Estimates for ideal, clean interfaces

{"formula": "bcc Li(110)/tetragonal TiAl(001) interface", "xc": "ML-predicted r2SCAN+rVV10", "work of separation [J/m²]": 2.26}
{"formula": "monoclinic Ni3Sn4(20-1)/triclinic Fe3Al2Si3(001) interface", "xc": "ML-predicted r2SCAN+rVV10", "remark": "this method failed a lab check: work of separation", "work of separation [J/m²]": 2.87}
{"formula": "C2 Ni5Ge3(100) on P-4m2 InGaSb2(100) [zincblende (110)]", "xc": "ML-predicted r2SCAN+rVV10", "remark": "this method failed a lab check: work of separation", "work of separation [J/m²]": 1.88}
{"formula": "fcc Co(110)/fcc Ag(110) interface", "xc": "ML-predicted r2SCAN+rVV10", "work of separation [J/m²]": 2.43}
{"formula": "hexagonal CaAgAs(10-10)/rhombohedral Bi2Se3(0001) interface", "xc": "ML-predicted r2SCAN+rVV10", "work of separation [J/m²]": 0.72}
{"formula": "tetragonal Mo3B2(110)/hexagonal CrSi2(10-10) interface", "xc": "ML-predicted r2SCAN+rVV10", "remark": "this method failed a lab check: work of separation", "work of separation [J/m²]": 5.15}
{"formula": "C49 ZrSi2(021)/cubic BaMoO3(110) interface", "xc": "ML-predicted r2SCAN+rVV10", "work of separation [J/m²]": 1.52}
{"formula": "hexagonal NbSi2(0001)/zinc-blende ZnTe(111)A interface", "xc": "ML-predicted r2SCAN+rVV10", "remark": "this method failed a lab check: work of separation", "work of separation [J/m²]": 1.14}
{"formula": "hexagonal Co(0001)/rhombohedral KErTe2(10-14) interface", "xc": "ML-predicted r2SCAN+rVV10", "remark": "this method failed a lab check: work of separation", "work of separation [J/m²]": 1.41}
{"formula": "β-W(111)/rhombohedral TlBiS2(0001) interface", "xc": "ML-predicted r2SCAN+rVV10", "remark": "this method failed a lab check: work of separation", "work of separation [J/m²]": 1.25}
{"formula": "cubic LaPd3(100)/cubic HfN(100) interface", "xc": "ML-predicted r2SCAN+rVV10", "work of separation [J/m²]": 3}
{"formula": "hexagonal YB2(11-20)/hexagonal NiSb(0001) interface", "xc": "ML-predicted r2SCAN+rVV10", "work of separation [J/m²]": 3.43}
{"formula": "interface between Cu3Au(111) and Mo-ended SrMoO3(001) (cubic perovskite structure)", "xc": "ML-predicted r2SCAN+rVV10", "remark": "this method has passed no lab check, and failed one on pairs that react", "work of separation [J/m²]": 1.63}
{"formula": "fcc Rh(111)/FeB-type ZrGe(001) interface", "xc": "ML-predicted r2SCAN+rVV10", "work of separation [J/m²]": 3.78}
{"formula": "cubic LaS(100)/α-MoGe2(001) interface", "xc": "ML-predicted r2SCAN+rVV10", "work of separation [J/m²]": 1.81}
{"formula": "Fd-3m ZrW2(100) on Fd-3m HfW2(100)", "xc": "ML-predicted r2SCAN+rVV10", "work of separation [J/m²]": 7.5}